Y2Au4In3 (P-3m1)
functional: ML-r2SCAN
predicted band gap: 0.0 eV

K6CoSb5S12 (C2)
functional: ML-r2SCAN+rVV10
predicted band gap: 1.0 eV

SmTaON2 (Pnma)
functional: ML-r2SCAN+rVV10
remark: 4f levels left out
predicted band gap: 1.3 eV

BaCd2S3 (Imm2)
functional: ML-r2SCAN+rVV10
predicted band gap: 1.8 eV